Estimated by a model fitted to DFT

## P63/mmc Be(10-10)/P2/c YTaO4(11-1) stack
surrogate r²SCAN+rVV10 results
remark: this method failed a lab check: work of separation
W_sep: 1.31 J/m^2

## I4/mcm V5Si3(100)/Fm-3m TiN(100) stack
surrogate r²SCAN+rVV10 results
W_sep: 2.73 J/m^2

## I4/mmm Gd2BiO2(103) on R-3m RbTmS2(10-14)
surrogate r²SCAN+rVV10 results
remark: this method failed a lab check: work of separation
W_sep: 1.2 J/m^2

## Pm-3m MgPd(100)/R-3m BaTiF6(10-10) stack
surrogate r²SCAN+rVV10 results
remark: this method failed a lab check: work of separation
W_sep: 0.79 J/m^2

## Pmmn Ag3Sn(100)/P6/mmm YGa2(0001) stack
surrogate r²SCAN+rVV10 results
W_sep: 2.23 J/m^2

## Pnma Ni2Si(001)/P63/mmc Er(0001) stack
surrogate r²SCAN+rVV10 results
W_sep: 3.93 J/m^2

## F-43m VFeSb(110)/Pm-3m PbTiO3(100) stack
surrogate r²SCAN+rVV10 results
W_sep: 1.69 J/m^2

## P42/mnm IrO2(100) on I4/mcm Nb5Ge3(110)
surrogate r²SCAN+rVV10 results
W_sep: 4.69 J/m^2

## Pm-3m FeCo(110)/Fd-3m ZnCr2O4(100) stack
surrogate r²SCAN+rVV10 results
remark: this method failed a lab check: work of separation
W_sep: 2.33 J/m^2

## Pm-3m ErMg(110)/P-6m2 WN(10-10) stack
surrogate r²SCAN+rVV10 results
W_sep: 3.26 J/m^2

## P4/mbm YB4(001)/P63/mmc Ru(0001) stack
surrogate r²SCAN+rVV10 results
W_sep: 3.27 J/m^2

## Pnma HfSi(210)/P42/nmc ZrO2(001) stack
surrogate r²SCAN+rVV10 results
remark: this method failed a lab check: work of separation
W_sep: 1.83 J/m^2

## R-3m NaN3(01-12)/R3m GeTe(11-20) stack
surrogate r²SCAN+rVV10 results
W_sep: 0.26 J/m^2

## Fm-3m PaN(111)/Imma BaAg2(011) stack
surrogate r²SCAN+rVV10 results
W_sep: 1.7 J/m^2

## P4/mcc TaTe4(100)/I-42m V3S(110) stack
surrogate r²SCAN+rVV10 results
W_sep: 1.31 J/m^2

## In(101)/Fe2P-type Pd2Si(11−21)
surrogate r²SCAN+rVV10 results
remark: this method has passed no lab check, and failed one on pairs that react
W_sep: 1.82 J/m^2

## Pbcn FeAl3Si2(100)/Fd-3m NdMg2(100) stack
surrogate r²SCAN+rVV10 results
W_sep: 2.26 J/m^2

## Fm-3m ScSe(100) on Fm-3m NdSe(100)
surrogate r²SCAN+rVV10 results
W_sep: 0.68 J/m^2

## R-3 ZnPdF6(0001) on R-3m Ba3P2O8(0001)
surrogate r²SCAN+rVV10 results
W_sep: 0.8 J/m^2

## Ba(110) on Sn-ended CaSnO3(010) (orthorhombic perovskite structure)
surrogate r²SCAN+rVV10 results
remark: this method failed a lab check: a work of adhesion's change between two substrates
W_sep: 3.11 J/m^2

## P6/mmm LaCu2(10-11)/P21/c Pd7Se2(10-1) stack
surrogate r²SCAN+rVV10 results
W_sep: 3.02 J/m^2

## Pm-3m LaMg(100)/Fm-3m NaI(100) stack
surrogate r²SCAN+rVV10 results
remark: this method failed a lab check: work of separation
W_sep: 0.42 J/m^2

## K(110)/bismite-type Bi2O3(−101)
surrogate r²SCAN+rVV10 results
remark: this method failed a lab check: a work of adhesion's change between two substrates
W_sep: 0.65 J/m^2

## Cmcm TaB(010)/P41212 TeO2(110) stack
surrogate r²SCAN+rVV10 results
remark: this method failed a lab check: work of separation
W_sep: 3.72 J/m^2